Estimates for ideal, clean interfaces

Crystal & Method & Remark & Work of separation [J m-2] \\
\hline
RuO2(100)/Ni5Ge3(100) stack & estimated r²SCAN+rVV10 & - & 2.4 \\
Zr(0001) bonded to NbC(110) & estimated r²SCAN+rVV10 & this method has passed no lab check, and failed one on pairs that react & 5 \\